Estimates only: a machine-learned model predicted what each named method would give, and no value below is a calculation or measurement. Some random noise has been added.

Property: film-substrate work of separation (including relaxation, with the impurity remaining on the surface where it is more stable); system: TiN(001) on C49-type TiSi2(111) with N at 0.14 monolayer coverage between them (remark: this method has passed no lab check, and failed one on pairs that react); surrogate r²SCAN+rVV10 value: 1.4 J/m^2.
For the Cr(110)/TaN-terminated ε-TaN-type TaN(11-21) interface after the addition of F at a coverage of 0.42 ML (remark: this method has passed no lab check, and failed one on pairs that react), the relaxed interfacial work of separation at the surrogate r²SCAN+rVV10 level of theory is 1.5 J/m^2.
Using surrogate r²SCAN+rVV10, we find that the work of separation after relaxation for an overlayer of Mo(110) on V-terminated SrVO3(001) with 9.1 atoms of S per square nanometre at the buried interface (remark: this method has passed no lab check, and failed one on pairs that react) is 0.8 J/m^2.
Modelling the Pd(111)/RuO2(100) interface with an amount of Cl equivalent to 1/3 ML (remark: not checked against measurements) with surrogate DFT-r2SCAN, one finds that the work of adhesion (energy per area to part the interface into relaxed surfaces, leaving the impurity where the energy is lower) is 0.55 J/m^2.
The surrogate r²SCAN+rVV10 work of separation (relaxed separated slabs minus the joined interface, per unit area, with the impurity on its preferred side) for Ir(001)/rutile-type TiO2(100) with Cl impurities at 1.1e15 cm⁻² between film and substrate (remark: this method failed a lab check: a work of adhesion's change between two substrates) is 0.6 J/m^2.
